Approximate values from a learned model for real and hypothetical materials:

crystal & space group & case & functional & work function [eV] \\
\hline
Pr2Ir3Ta & R-3m & (0001) surface & ML-r²SCAN & 2.60 \\